Estimates, from a fitted model

Each compound, then its ML-estimated formation enthalpy [eV/atom]
Ag15Si4 is 0.05
B2Ge2O7 is -2.3
AgAsCO is -0.16
GaNO4 is -0.9
Ga0.98Cu1.02Se2.01 is -0.58
Ti4Fe2C is -0.46
CdP2GeO8 is -2.2
Gd3GaO is -1.5
O4RbTe is -1.4
dichlorine oxide is 0.02
Lu3SmWO9 is -3.5
CoNi12 (I4/mmm, no. 139) is -0.02
Nb1.7Mn1.3 is -0.11
BaRu2 is 0.17
K2ZnO2 is -1.6
Co7Ir is 0.00